Machine-learning estimates, not calculations

| Crystal | System | Functional | Kinetic barrier to long-range diffusion [eV] |
|---|---|---|---|
| SiC | Mg(i) carrying total charge +2, 3C | estimated r2SCAN | 2.55 |